Compound; Symmetry; Case; Theory; Remark; (1+/0) donor level above the valence band [eV]
trigonal Fe8O18Ti3; P3; nitrogen-for-oxygen substitution; ML-r2SCAN with HSE06 band edges; further charges may be stable; 1.05
trigonal CdSe2Sr; P3m1; dysprosium-for-strontium substitution; ML-r2SCAN+rVV10 with HSE06 band edges; "further charges may be stable; 4f levels left out"; 2.00
tetragonal Ba2CaO6W; I4/m; fluorine-for-oxygen substitution; ML-r2SCAN with HSE06 band edges; further charges may be stable; 3.79
tetragonal O4SrW; I41/a; interstitial tungsten; ML-r2SCAN with HSE06 band edges; further charges may be stable; 4.11